Estimates, from a fitted model

Columns: ML-estimated bulk modulus B [gigapascals]; ML-estimated melting temperature T_m [K]; ML-estimated volume per atom [Å³]
Ag4Ge24 | 68 621 20.5
Pbca MgAs | 54 1267 21.7
P6_3/mmc CeZrCdC | 87 1645 20.4
Te2S2O3 | 22.7 560 20.1
C2/c Gd2P5 | 75 1602 20.4
GdPd2.4Ni0.6B0.35 | 142 1519 15.91
Cd3PdN | 98 1000 16.94
NaAgO2 | 60 1017 12.81
Fm-3m Mn0.1Fe0.9 | 142 1635 12.04
Sr2Ni12As7 | 128 1407 14.46
SrScHSi3O9 | 96 1542 12.03
Y2NbBi3B6O19 | 86 1432 12.34
SrB4Sb2O12 | 95 1407 11.17
Pnma Ga2.01SiO4.43F1.12H0.88 | 118 1382 10.10
Bi3As2 | 41.0 659 29.6
GeN1.7C0.3 | 89 1213 13.54
CdRuSe3 | 84 1229 21.1
Co0.6Rh0.4Ni4 | 192 1623 11.22
RbCoO | 33.5 1198 21.6
Mn3Ni | 100 1442 12.72
La4Sc3P6N17 | 141 1925 12.41
I4_1/amd Zr2Pt | 145 1915 20.0
CuGa2P3 | 92 1280 18.71
Ni3Rh | 201 1692 11.71
PrBO3 | 120 1829 12.10
Ba4NdRu3Se12 | 56 1406 26.0
Mg(ClO3)2 | 21.3 512 14.12
Ca2FeH6 | 62 1354 9.69
Hf6C5 | 226 3649 13.44
Pr3V3GeO14 | 116 1651 13.66
P-3m1 Gd2Mg3 | 39.8 1103 27.0
Mn0.08Fe1.92Sb2O7 | 190 1622 11.30